Surrogate-model predictions

## orthorhombic Nb2B3(010) on tetragonal MoO2(100)
ML-estimated r²SCAN+rVV10 results
work of separation: 3.07 J/m²

## tetragonal Ni3P(110) on fluorite-type NiSi2(110)
ML-estimated r²SCAN+rVV10 results
work of separation: 2.49 J/m²

## hexagonal Ru(10-10) on bcc Mo(110)
ML-estimated r²SCAN+rVV10 results
work of separation: 5.78 J/m²

## antiperovskite Ti3AlN(100) on tetragonal FePt(001)
ML-estimated r²SCAN+rVV10 results
work of separation: 4.08 J/m²